Throughout this document, values are a machine-learned model's estimates of what the named functional would produce, not calculations or measurements. Some random noise has been added.

The ML-HSE06 E_bind for neutral pair from neutral constituents (positive means attraction) for the Sb_Sn-Te_O complex in α-SnO is about 0.1 eV.
Within ML-HSE06, the binding energy of the complex for neutral defects (> 0 is attractive) for antimony incorporated on the gallium sublattice complexed with a missing nitrogen atom (Sb$_{\mathrm{Ga}}$–V$_{\mathrm{N}}$) in alpha-GaN comes to about 2.06 eV.
For a defect pair of a substitutional aluminum atom and a nitrogen interstitial defect in diamond (carbon), the binding energy (positive if they attract) (between neutral defects) expected from ML-HSE06 is 2.10 eV.
With exchange and correlation described by ML-HSE06, the pairing energy for neutral defects (energy cost of separating the pair) for P on C's site next to interstitial Ru in 4H-SiC (P63mc) is about 0.6 eV.
In ML-HSE06, the binding energy (positive if they attract) (between neutral defects) associated with a Mo–Hf defect pair (MoGa–HfGa) in CuAu-type InGaAs2 (ordered alloy) is 0.6 eV.
Evaluating the E_bind (energy released on pairing) for neutral defects for a vacancy–aluminum defect pair (VSe–AlZn) in ZnSe with ML-HSE06 gives 0.8 eV.
ML-HSE06 puts the defect-defect binding energy for an added F atom on top of the layer next to an adsorbed Cr atom in single-layer MoS<sub>2</sub> (remark: all defects neutral) at 4.4 eV.
Modelling the (Mnᵢ + Liᵢ) complex in GaSb with ML-HSE06, one finds that the binding energy (positive if they attract) (between neutral defects) is about 1.1 eV.
